Predictions of a model fitted to DFT for possibly hypothetical materials

- Ag28Si33Ti39 glass: ML-r²SCAN+rVV10 (remark: a learned potential made the glass) elastic modulus (E) 111 GPa
- amorphous P35Ge31Se34: ML-r²SCAN+rVV10 (remark: a learned potential made the glass) elastic modulus (E) 32.1 GPa
- amorphous Co51Ta19Ni19B11: ML-r²SCAN (remark: a learned potential made the glass; the modulus is about 15% above a fully relaxed glass's) elastic modulus (E) 167 GPa
- La2O3-HfO2-Al2O3 glass (39.6 mol% La2O3 and 9.7 mol% Al2O3, balance HfO2): ML-r²SCAN+rVV10 (remark: a learned potential made the glass) elastic modulus (E) 100 GPa
- amorphous Ni67B26Pd7: ML-r²SCAN (remark: a learned potential made the glass; the modulus is about 15% above a fully relaxed glass's) elastic modulus (E) 135 GPa
- amorphous Te13As10Se77: ML-r²SCAN+rVV10 (remark: a learned potential made the glass) elastic modulus (E) 13.6 GPa
- Si0.5Ca0.28Y0.22OxNy glass (N/(N+O) = 0.47): ML-r²SCAN+rVV10 (remark: a learned potential made the glass) elastic modulus (E) 114 GPa
- amorphous Si67Al33 oxide: ML-r²SCAN+rVV10 (remark: a learned potential made the glass) elastic modulus (E) 78 GPa
- amorphous In69Hf18Ga13 oxide: ML-r²SCAN+rVV10 (remark: a learned potential made the glass) elastic modulus (E) 114 GPa
- ZnO-SnO2-Al2O3 glass (38.1 mol% SnO2 and 3.1 mol% Al2O3, balance ZnO): ML-r²SCAN+rVV10 (remark: a learned potential made the glass) elastic modulus (E) 113 GPa
- ZnO-SnO2-GeO2-Ga2O3 glass (23 mol% SnO2, 22 mol% GeO2 and 4.7 mol% Ga2O3, balance ZnO): ML-r²SCAN+rVV10 (remark: a learned potential made the glass) elastic modulus (E) 98 GPa
- Al0.86Ta0.14O1.64 glass: ML-r²SCAN+rVV10 (remark: a learned potential made the glass) elastic modulus (E) 153 GPa
- amorphous Mg45Si35Al20 oxide: ML-r²SCAN+rVV10 (remark: a learned potential made the glass) elastic modulus (E) 107 GPa
- amorphous In59Mg31Hf10 oxide: ML-r²SCAN+rVV10 (remark: a learned potential made the glass) elastic modulus (E) 117 GPa
- amorphous Si87Fe13 oxynitride with 29% N: ML-r²SCAN+rVV10 (remark: a learned potential made the glass) elastic modulus (E) 113 GPa
- Hf51Mg36Nb13 glass: ML-r²SCAN (remark: a learned potential made the glass; the modulus is about 15% above a fully relaxed glass's) elastic modulus (E) 72 GPa